Estimates, from a fitted model

ML-estimated C12 [GPa]:
Ba₀.₅₅Sr₀.₄₅F₂: 38.3
B₂Te₃ (P3₁21): 13.0
RbGaSe₂: 15.2
Zn₀.₉₉Co₀.₀₁H₂O₂: 46.8
Pd₀.₉₂Rh₀.₀₈: 150
Pt₀.₄₄Rh₀.₅₆: 209
Ni₄O: 145
Fe2Ti2O7: 161
K₁₀Al₃F₁₉: 21.7
Al₃Co: 76
Ti₀.₃₂V₀.₆₈: 108
AgBr0.92Cl0.08: 34.0
VZnAu2: 137
Nb3P: 149
selenium(VI) fluoride: 3.35
YSi₃: 57